Estimates for ideal, clean interfaces

crystal	method	remark	work of separation [J/m²]
SrHg(110) grown on AgLaOS(001)	ML-predicted r²SCAN+rVV10	this method failed a lab check: work of separation	1.84
ZnSnP2(100) grown on cubic ZnS(100)	ML-predicted r²SCAN+rVV10	-	0.87
RbF(100) grown on BaHCl(001)	ML-predicted r²SCAN+rVV10	-	0.22
Fm-3m Au(110) on Amm2 BaTiO3(100)	ML-predicted r²SCAN+rVV10	this method failed a lab check: work of separation	1.05
Pm-3m Ni3Ge(111) on P-6m2 WC(10-10)	ML-predicted r²SCAN+rVV10	-	3.76
Nb5N6(0001) grown on Mg3Sb2(0001)	ML-predicted r²SCAN+rVV10	this method failed a lab check: work of separation	2.03
SrZnF4(001) grown on CaHI(001)	ML-predicted r²SCAN+rVV10	-	0.41
I4/mmm Hf3Te2(001) on Fm-3m SrS(100)	ML-predicted r²SCAN+rVV10	this method failed a lab check: work of separation	0.32